Crystal	Symmetry	Case	Functional	Result
Sc₂Nb₂Co₄Sn₅Ru	P4	-	ML-r2SCAN	total solar absorptance of an opaque surface 47 %
Au₄SnSr	F4̄3m	-	ML-r2SCAN	shear wave velocity 1.4 km/s
Zr₂GaN	P6₃/mmc	-	ML-r2SCAN	root-mean-square Fermi velocity 5.5 ×10⁵ m/s
BaInAlTe₄	P4/nbm	-	ML-r2SCAN+rVV10	specific isochoric heat capacity cv at T = 298 K 0.21 J/(g K)
CaCuGa	P6₃/mmc	-	ML-r2SCAN	maximum local magnetic moment 0.08 Bohr magnetons
Ba₆P₂O₁₁	P1	-	ML-r2SCAN	average ħω_LO 42 meV
Sr-ended SrHfO₃ (010)/CuPd (110) interface	-	-	ML-r2SCAN+rVV10	metal–substrate distance 2.4 Å
Y4GeSe3	Cmmm	-	ML-r2SCAN	universal elastic anisotropy index 0.9
Al₈InSn₂	C2/m	-	ML-r2SCAN	energy of the lowest plasmon mode 14 eV
BaYU₃CoO₁₂	P1̄	-	ML-r2SCAN+U shifted to the HSE06 gap	index of refraction at 589 nm 2.1
Na₄HgN₂	R3̄m	T/K = 300	ML-r2SCAN+rVV10	phonon thermal diffusivity 2.1 mm²/s
Y₂RuIrGa	Imm2	-	ML-r2SCAN	maximum ρλ over the transport axes 25 ×10⁻¹⁶ Ω m²